{"compound": "MgAlSiOx glass (Mg:Al:Si = 41:31:28)", "method": "ML-r²SCAN", "remark": "a learned potential made the glass", "ΔEf [eV per atom]": -2.99}
{"compound": "Si-Ta-Ti-O-N glass (cation ratio Si:Ta:Ti = 73:15:12, N/(N+O) = 0.39)", "method": "ML-HSE", "remark": "a learned potential made the glass", "estimated band gap including tail states [eV]": 3.07}
{"compound": "Pd5PbBi", "space_group": "Cm", "system": "(20-1) surface", "method": "ML-r²SCAN", "work function φ [eV]": 4.38}
{"compound": "amorphous Zr51Pb18Bi17Cu14 oxide", "method": "ML-r2SCAN+rVV10", "remark": "a learned potential made the glass", "volumetric mass density [g/cm³]": 6.56}
{"compound": "W", "space_group": "Pm-3n", "system": "dilute Au solute", "method": "ML-r²SCAN", "heat of solution ΔH_sol from the pure element [eV]": 1.41}
{"compound": "ScHfOx glass (Sc:Hf = 59:41)", "method": "ML-r2SCAN+rVV10", "remark": "a learned potential made the glass", "energy of formation [eV per atom]": -3.76}
{"compound": "largely disordered AlCd/a-HfO₂ stack", "method": "ML-r²SCAN", "remark": "a learned potential made the glass", "unrelaxed Wad [J m⁻²]": 1.81}
{"compound": "Ca₃Ta₂O₈", "space_group": "#88", "system": "(100) surface", "method": "ML-r2SCAN+U", "E_vac − E_VBM [eV]": 5.81}
{"compound": "amorphous SiO2/HfO2 with an oxide layer of 50% Al and 50% Lu, at 3.6×10¹⁴ cations/cm²", "method": "ML-r²SCAN", "remark": "a learned potential made the glass; this method failed a lab check; the HfO2 is largely crystalline", "ΔVT [V]": -0.091}
{"compound": "Ge–Sb–Te–Se glass (36 at.% Ge, 15 at.% Sb, 27 at.% Te and 22 at.% Se)", "method": "ML-r2SCAN with HSE06's shift", "remark": "a learned potential made the glass; this method failed a lab check", "estimated optical band gap (Tauc) [eV]": 0.55}
{"compound": "MgSe₂(100) (Pa3̄)/BP(111)B (F4̄3m) stack", "method": "ML-r2SCAN+rVV10", "remark": "this method failed a lab check", "work per unit area to separate the interface into two free surfaces [J m⁻²]": 1.10}
{"compound": "Ga–Te glass (13 at.% Ga and 87 at.% Te)", "method": "an ML model of a learned potential", "volumetric mass density [g/cm³]": 5.62}
{"compound": "Fe–Ta–Mo–Mn glass (56 at.% Fe, 21 at.% Ta, 13 at.% Mo and 10 at.% Mn)", "method": "ML-r²SCAN", "remark": "a learned potential made the glass; the modulus is about 15% above a fully relaxed glass's", "Young's modulus of elasticity [GPa]": 146}
{"compound": "Bi₃Pd/a-SiO₂ stack", "method": "ML-r²SCAN", "remark": "a learned potential made the glass", "unrelaxed Wad [J m⁻²]": 0.04}
{"compound": "Mn₂AlCr₃O₈", "space_group": "#14", "system": "evaluated at temperature T = 300 K", "method": "ML-r²SCAN", "isotopically pure lattice thermal conductivity [W/(m K)]": 22.4}
{"compound": "Sc2Se2O7", "space_group": "C2/m", "method": "ML-r²SCAN", "electronic dielectric permittivity εel (r2SCAN meta-GGA)": 3.82}
{"compound": "NaNb₄AlO₁₂", "space_group": "#61", "system": "(001) surface", "method": "ML-r²SCAN", "surface formation energy [J m⁻²]": 0.90}
{"compound": "V3B2 on Si(110)", "method": "ML-r²SCAN", "interface energy per unit area [J m⁻²]": 1.18}
{"compound": "1L-SnO on a Sb(0001) electrode", "method": "ML-r2SCAN+rVV10 with HSE06 band edges", "remark": "this method failed a lab check", "n-type Schottky barrier height [eV]": 1.86}
{"compound": "Ba₈Bi₃AsSe₂", "space_group": "#5", "method": "ML-r²SCAN", "electronic dielectric permittivity εel (r2SCAN meta-GGA)": 8.3}
{"compound": "Sb(0001) on top of tungsten carbide-type MoC(101̄1)", "method": "ML-r2SCAN+rVV10", "remark": "this method failed a lab check", "reversible work per unit area to separate the interface into two free surfaces [J m⁻²]": 1.44}
{"compound": "La₃In₁₃Cu₉I₃O₃₆", "space_group": "#15", "method": "ML-r²SCAN", "conduction-band effective mass [m0]": 4.7}
{"compound": "Zr₂Sc₅AgRh₄S₁₈", "space_group": "#5", "method": "ML-HSE", "electronic dielectric constant": 8.2}
{"compound": "interface between a-Hf₀.₇Mg₀.₃Se₁.₇ and InGaAs₂", "method": "ML-r2SCAN with hybrid band edges", "remark": "a learned potential made the glass; this method failed a lab check", "ΔEc (Hf₀.₇Mg₀.₃Se₁.₇ minus InGaAs₂) [eV]": 1.87}